Estimates, from a fitted model

Columns: ML-estimated Debye temperature [K]; ML-estimated formation energy [eV per atom]; ML-estimated bulk modulus [GPa]
B12Os4Sr 586, -0.33, 267
FeSb 315, -0.08, 84
NiSb0.75Bi0.25S 287, -0.38, 95
Pt7Sb6Tb4 208, -1.0, 121
Pt2Sb2Sr [Pmmn, No. 59] 173, -0.8, 96
B4Ru3Ti 626, -0.56, 289
CrKPb 164, -0.04, 23.8